Values estimated by a neural network (not simulated directly):

We ran ML-r2SCAN+U on Cs₃U₂P₂O₁₁ [P2₁/c] and found that its predicted electronic band gap is 1.54 eV.
We ran ML-r2SCAN+rVV10 on HgV₂O₂F₈ [Pnma] and found that its predicted electronic band gap is 3.40 eV.
We ran ML-r2SCAN+rVV10 on La₈GeTe₄S₃ [R3̄m] and found that its predicted electronic band gap is 0.00 eV.
We ran ML-DFT-r2SCAN on ZrP2 [C2/m] and found that its predicted electronic band gap is 0.00 eV.
When NiGaAlO₄ [I4/m] is calculated with ML-DFT-r2SCAN, the predicted electronic band gap is 2.08 eV.
We ran ML-r2SCAN+U on TlMnCrF₆ [Cm] and found that its predicted electronic band gap is 2.69 eV.
We ran ML-r2SCAN+U on KYHP₃O₁₀ [P1] and found that its predicted electronic band gap is 6.08 eV.
We ran ML-DFT-r2SCAN on Bi2ZrNbSe4 [P-6m2] and found that its predicted electronic band gap is 0.00 eV.
When Sc₂Mn₁₃Al₇Cd₁₄S₃₇ [Fmmm] is calculated with ML-DFT-r2SCAN, the predicted electronic band gap is 0.39 eV.
We ran ML-DFT-PBEsol on Sc3Ti3Co4Cu4Sb8 [P21] and found that its predicted electronic band gap is 0.00 eV.
We ran ML-DFT-r2SCAN on SrCa₂Ta₂Cr₂W₃ [R3̄m] and found that its predicted electronic band gap is 0.00 eV.
When ErTi2Ni6AsO13 [P63cm] is calculated with ML-r2SCAN+U (remark: 4f levels left out), the predicted electronic band gap is 1.76 eV.
When RbSbS₂ [C2/c] is calculated with ML-r2SCANh, the predicted electronic band gap is 2.53 eV.
We ran ML-DFT-r2SCAN on BeGa2TiSb4 [I-4] and found that its predicted electronic band gap is 0.31 eV.
When Zn₂Cu₉Si₃Au₄ [Cmmm] is calculated with ML-DFT-r2SCAN, the predicted electronic band gap is 0.00 eV.
We ran ML-DFT-r2SCAN on NaBaAlWO₆ [Pmmm] and found that its predicted electronic band gap is 2.84 eV.
We ran ML-DFT-r2SCAN on Na₄Ti₅O₁₂ [Cm] and found that its predicted electronic band gap is 2.98 eV.
When Ta12Cu3Cd [Fm-3] is calculated with ML-DFT-r2SCAN, the predicted electronic band gap is 0.00 eV.
When RbLiTlBi [R3m] is calculated with ML-DFT-r2SCAN, the predicted electronic band gap is 0.48 eV.
We ran ML-DFT-r2SCAN on Mn₄PtGe [Amm2] and found that its predicted electronic band gap is 0.00 eV.
When Li2Nb3O3 [R-3m] is calculated with ML-DFT-r2SCAN, the predicted electronic band gap is 0.00 eV.
We ran ML-DFT-r2SCAN on PdMg₂Zn₄Pt [R3̄m] and found that its predicted electronic band gap is 0.00 eV.
We ran ML-DFT-r2SCAN on Y₂Ti₁₀Cu₂B₂Ir₅ [R3̄] and found that its predicted electronic band gap is 0.00 eV.
We ran ML-r2SCAN+U on Tl₂Co(H₂Te₂O₇)₂·2H₂O [P1̄] and found that its predicted electronic band gap is 3.01 eV.
We ran ML-r2SCAN+rVV10 on Mg2(NH3)B2N2F4 [P3] and found that its predicted electronic band gap is 4.33 eV.
When EuLu₂S₄ [Pnma] is calculated with ML-r2SCAN+rVV10, the predicted electronic band gap is 0.14 eV.
We ran ML-r2SCAN+rVV10 on Zr₂₄MnGe₃Te₄N₁₂ [P31m] and found that its predicted electronic band gap is 0.00 eV.
We ran ML-r2SCAN+U on Na₃Mn₂MoF₁₀ [Pnma] and found that its predicted electronic band gap is 3.59 eV.
We ran ML-DFT-PBEsol on Sr8Si7AsS24 [P-1] and found that its predicted electronic band gap is 0.08 eV.
We ran ML-r2SCAN+rVV10 on Al2GeSe4 [I222] and found that its predicted electronic band gap is 1.70 eV.
When BaBi₂S₄ [P6̄] is calculated with ML-r2SCAN+rVV10, the predicted electronic band gap is 1.54 eV.
When strontium orthogermanate (Sr₂GeO₄) [P2₁/c] is calculated with ML-r2SCAN+rVV10, the predicted electronic band gap is 4.52 eV.